Estimated by a model fitted to DFT

a film of YZn(100) on CuBSe2(101) was studied in ML-predicted r2SCAN+rVV10 (remark: this method failed a lab check: work of separation), where its interfacial work of separation equals 2.4 J/m^2.
a film of MoSe2(0001) on ZrOS(110) was studied in ML-predicted r2SCAN+rVV10, where its interfacial work of separation equals 0.3 J/m^2.
Within ML-predicted r2SCAN+rVV10, a film of MgWO4(110) on Bi2TeO6(010) is found to have an interfacial work of separation of 1.2 J/m^2.
Within ML-predicted r2SCAN+rVV10, a film of Au(110) on CdP2(100) (remark: this method failed a lab check: work of separation) is found to have an interfacial work of separation of 1.5 J/m^2.
a film of NbAs2(001) on SrHg(110) was studied in ML-predicted r2SCAN+rVV10, where its interfacial work of separation equals 2.1 J/m^2.
a film of BeF2(10-11) on InSb(110) was studied in ML-predicted r2SCAN+rVV10, where its interfacial work of separation equals 0.5 J/m^2.
Within ML-predicted r2SCAN+rVV10, a film of LaTe(100) on WN(10-10) is found to have an interfacial work of separation of 2.1 J/m^2.
R-3m KYS2(10-14) on Pnma P2O5(100) was studied in ML-predicted r2SCAN+rVV10, where its interfacial work of separation equals 0.3 J/m^2.
Within ML-predicted r2SCAN+rVV10, P4/mmm CuAu(110) on P4/nmm PbClF(001) (remark: this method failed a lab check: work of separation) is found to have an interfacial work of separation of 0.5 J/m^2.
Within ML-predicted r2SCAN+rVV10, a film of MnAs(10-10) on FeP2(101) (remark: this method failed a lab check: work of separation) is found to have an interfacial work of separation of 1.9 J/m^2.
Cu(001) on RuSi(110) (caesium chloride structure) was studied in ML-predicted r2SCAN+rVV10 (remark: this method has passed no lab check, and failed one on pairs that react), where its interfacial work of separation equals 3.2 J/m^2.
Within ML-predicted r2SCAN+rVV10, TiN(001) with a Ca(001) overlayer (remark: this method has passed no lab check, and failed one on pairs that react) is found to have an interfacial work of separation of 1.1 J/m^2.